Mn3Ta3B4 (space group Amm2) / ML-DFT-r2SCAN / bulk modulus of elasticity 247 GPa
Ti5AgP (space group P4/mmm) / ML-DFT-r2SCAN / Poisson ratio 0.300
SnNiMo (space group Pnma) / ML-DFT-r2SCAN / unscreened plasma energy (minimum over polarisation directions) 1.94 eV
Zn4Mg4Pr3 (space group Immm) / ML-DFT-r2SCAN / reflectivity (450 nm) 57.4 %